These calculated values have been blurred a little, so none is exact.

Going by approximate HSE, the shift of the band offsets (In0.5Ga0.5As less InP) for antimony sitting on arsenic or phosphorus sites where the In0.5Ga0.5As layer meets the underlying InP(001) (1.43×10¹⁴ cm⁻²) should be 0.0 eV.
When C on O's site next to interstitial Cu in α-Al2O3 (R-3c) (remark: C_O–Cu_i(+7) may not be converged; C_O–Cu_i(+5) can rearrange into a lower defect; C_O–Cu_i(+5) may not be converged; the host may rearrange around C_O–Cu_i(+5); the host may rearrange around C_O–Cu_i(+7); a level of C_O–Cu_i may be missing) is treated with approximate HSE, the transition level below conduction band (+7/+5) is about 7.37 eV.
Applied to F on S's site next to Ti on Mo's site in 2H-MoS2 (P63/mmc), approximate r²SCAN gives the binding energy (positive if they attract) (F_S(0) + Ti_Mo(-1) → F_S–Ti_Mo(-1)) as 1.18 eV.
With exchange and correlation described by approximate HSE, the binding energy (positive if they attract) (between neutral defects) for the Ge_C–Be_C center in cubic diamond (C) is 3.4 eV.
At the approximate r²SCAN level, the migration barrier (along [0 0 1]) for interstitial Au (Au_i) diffusion in orthorhombic Si2N2O (+1 charge state) is about 0.4 eV.
Method: approximate r²SCAN; property: valence band offset (In0.5Al0.5P less In0.5Ga0.5P); structure: the interface of In0.5Al0.5P on In0.5Ga0.5P(001); value: about 0.0 eV.
